| Crystal | Functional | Remark | Result |
|---|---|---|---|
| Ge/AlAs0.125P0.875 interface, (001) orientation, at the in-plane lattice constant of AlAs0.4375P0.5625 | ML-HSE06+SOC | this method failed a lab check | conduction band discontinuity ΔEc (positive if higher in AlAs0.125P0.875) -0.44 eV |
| GaAs/In0.5Al0.5As interface, (001) orientation, at the in-plane lattice constant of In0.1875Al0.8125As | ML-HSE06+SOC | this method failed a lab check | conduction band discontinuity ΔEc (positive if higher in In0.5Al0.5As) 0.19 eV |
| GaSb/MgSe0.4375Te0.5625 on ZnTe(001) | ML-HSE06+SOC | this method failed a lab check | conduction band discontinuity ΔEc (positive if higher in MgSe0.4375Te0.5625) 0.51 eV |
| Al0.375Ga0.625P/AlAs0.5625P0.4375 interface, (001) orientation, at the in-plane lattice constant of GaAs0.9375P0.0625 | ML-HSE06+SOC | this method failed a lab check | conduction band discontinuity ΔEc (positive if higher in AlAs0.5625P0.4375) -0.04 eV |
| AlAs0.25P0.75/AlAs0.625P0.375 on GaAs(001) | ML-HSE06+SOC | this method failed a lab check | conduction band discontinuity ΔEc (positive if higher in AlAs0.625P0.375) 0.17 eV |
| Si0.71875Ge0.28125/Si0.59375Ge0.40625 interface, (110) orientation, at the in-plane lattice constant of Si0.75Ge0.25 | ML-HSE06+SOC | this method failed a lab check | conduction band discontinuity ΔEc (positive if higher in Si0.59375Ge0.40625) 0.05 eV |
| In0.25Ga0.75As0.125P0.875/Al0.375Ga0.625As0.8125P0.1875 interface, (001) orientation, at the in-plane lattice constant of AlAs | ML-HSE06+SOC | this method failed a lab check | conduction band discontinuity ΔEc (positive if higher in Al0.375Ga0.625As0.8125P0.1875) 0.10 eV |
| ZnSe0.625Te0.375/Zn0.625Cd0.375Se interface, (001) orientation, at the in-plane lattice constant of InP | ML-HSE06+SOC | this method failed a lab check | conduction band discontinuity ΔEc (positive if higher in Zn0.625Cd0.375Se) -0.50 eV |
| In0.9375Al0.0625As/GaAs0.1875Sb0.8125 interface, (110) orientation, at the in-plane lattice constant of AlAs0.25Sb0.75 | ML-HSE06+SOC | this method failed a lab check | conduction band discontinuity ΔEc (positive if higher in GaAs0.1875Sb0.8125) 0.61 eV |
| Zn0.3125Cd0.6875Se/CdS0.625Te0.375 interface, (001) orientation, at the in-plane lattice constant of In0.625Al0.375As | ML-HSE06+SOC | this method failed a lab check | conduction band discontinuity ΔEc (positive if higher in CdS0.625Te0.375) 0.02 eV |
| Al0.125Ga0.875Sb/InAs0.0625Sb0.9375 interface, (001) orientation, at the in-plane lattice constant of AlP | ML-HSE06+SOC | this method failed a lab check | conduction band discontinuity ΔEc (positive if higher in InAs0.0625Sb0.9375) -0.44 eV |
| In0.25Ga0.75As0.6875Sb0.3125/InAs0.3125P0.6875 interface, (001) orientation, at the in-plane lattice constant of In0.375Al0.625As | ML-HSE06+SOC | this method failed a lab check | conduction band discontinuity ΔEc (positive if higher in InAs0.3125P0.6875) -0.09 eV |
| In0.4375Al0.4375Ga0.125Sb/CdSe on InAs(110) | ML-HSE06+SOC | this method failed a lab check | conduction band discontinuity ΔEc (positive if higher in CdSe) -0.96 eV |
| ZnS0.375Te0.625/GaSb on InP(001) | ML-HSE06+SOC | this method failed a lab check | conduction band discontinuity ΔEc (positive if higher in GaSb) -0.02 eV |
| In0.5Ga0.5Sb/AlSb interface, (001) orientation, at the in-plane lattice constant of InAs | ML-HSE06+SOC | this method failed a lab check | conduction band discontinuity ΔEc (positive if higher in AlSb) 0.50 eV |
| In0.5Al0.5As0.625Sb0.375/In0.0625Ga0.9375Sb on Al0.8125Ga0.1875Sb(001) | ML-HSE06+SOC | this method failed a lab check | conduction band discontinuity ΔEc (positive if higher in In0.0625Ga0.9375Sb) 0.06 eV |
| In0.6875Al0.0625Ga0.25As/In0.6875Ga0.3125As interface, (001) orientation, at the in-plane lattice constant of In0.375Ga0.625As | ML-HSE06+SOC | this method failed a lab check | conduction band discontinuity ΔEc (positive if higher in In0.6875Ga0.3125As) -0.08 eV |
| GaSb/In0.6875Ga0.3125As0.5P0.5 interface, (110) orientation, at the in-plane lattice constant of InP | ML-HSE06+SOC | this method failed a lab check | conduction band discontinuity ΔEc (positive if higher in In0.6875Ga0.3125As0.5P0.5) -0.57 eV |
| In0.625Al0.375As0.75P0.25/In0.8125Al0.1875As interface, (001) orientation, at the in-plane lattice constant of InP | ML-HSE06+SOC | this method failed a lab check | conduction band discontinuity ΔEc (positive if higher in In0.8125Al0.1875As) -0.36 eV |
| CdSe/ZnSe0.0625Te0.9375 interface, (001) orientation, at the in-plane lattice constant of ZnTe | ML-HSE06+SOC | this method failed a lab check | conduction band discontinuity ΔEc (positive if higher in ZnSe0.0625Te0.9375) 1.29 eV |
| In0.75Al0.25As0.375Sb0.625/AlP0.25Sb0.75 on AlAs0.25Sb0.75(001) | ML-HSE06+SOC | this method failed a lab check | conduction band discontinuity ΔEc (positive if higher in AlP0.25Sb0.75) 0.39 eV |
| In0.4375Ga0.5625As0.4375Sb0.5625/GaAs0.3125Sb0.6875 interface, (001) orientation, at the in-plane lattice constant of InP | ML-HSE06+SOC | this method failed a lab check | conduction band discontinuity ΔEc (positive if higher in GaAs0.3125Sb0.6875) 0.24 eV |
| AlAs0.625P0.375/Al0.5Ga0.5As0.75Sb0.25 interface, (001) orientation, at the in-plane lattice constant of In0.125Ga0.875As | ML-HSE06+SOC | this method failed a lab check | conduction band discontinuity ΔEc (positive if higher in Al0.5Ga0.5As0.75Sb0.25) 0.49 eV |
| GaAs0.9375Sb0.0625/ZnS0.25Te0.75 on In0.875Ga0.125As(001) | ML-HSE06+SOC | this method failed a lab check | conduction band discontinuity ΔEc (positive if higher in ZnS0.25Te0.75) 0.88 eV |